{"formula": "Ca₂Ge(100) [Pnma] on a SnO₂(110) [P4₂/mnm] substrate, coincidence cell 2", "xc": "ML-r2SCAN+rVV10 with HSE06 band edges", "conduction band offset E_c(Ca₂Ge) − E_c(SnO₂) [eV]": 1.33}
{"formula": "Pm-3m Sr3BiN(110) on P3121 Se(10-10)", "xc": "ML-r2SCAN+rVV10 with HSE06 band edges", "conduction band offset E_c(Sr₃BiN) − E_c(Se) [eV]": 0.05}
{"formula": "F-43m ZnSe(111)B on R3m Sb2TeSe2(0001), fit 2", "xc": "ML-r2SCAN+rVV10 with HSE06 band edges", "conduction band offset E_c(ZnSe) − E_c(Sb₂TeSe₂) [eV]": 1.97}
{"formula": "AgSbF₆(110) [Ia-3] on a CaSO₄(100) [Cmcm] substrate", "xc": "ML-r2SCAN+rVV10 with HSE06 band edges", "conduction band offset E_c(AgSbF₆) − E_c(CaSO₄) [eV]": -4.40}
{"formula": "RaF₂(111) [Fm-3m] on a BiI₃(01-12) [R-3] substrate", "xc": "ML-r2SCAN+rVV10 with HSE06 band edges", "conduction band offset E_c(RaF₂) − E_c(BiI₃) [eV]": 3.59}
{"formula": "P-4m2 CdZnTe2(100) [zincblende (110)] on F-43m AlP(100)", "xc": "ML-r2SCAN+rVV10 with HSE06 band edges", "conduction band offset E_c(CdZnTe₂) − E_c(AlP) [eV]": 0.04}
{"formula": "Mg₂Ge(111) [Fm-3m] on a Te₂O₅(001) [P2₁] substrate", "xc": "ML-r2SCAN+rVV10 with HSE06 band edges", "conduction band offset E_c(Mg₂Ge) − E_c(Te₂O₅) [eV]": -0.12}
{"formula": "CaZn₂P₂(0001) [P-3m1] on a LiO(0001) [P6₃/mmc] substrate", "xc": "ML-r2SCAN+rVV10 with HSE06 band edges", "conduction band offset E_c(CaZn₂P₂) − E_c(LiO) [eV]": -1.32}